# Surrogate-model predictions (not calculations)

With ML-r2SCAN, we obtain for the (001) surface of Y2GeO4(CO3) [P-1] an energy of occupied surface states above the valence band maximum of 0.28 eV. Calculations on LaAg2Au6 [C2/m] with ML-r2SCAN yield an interband ε2 at 5 eV of 6.1.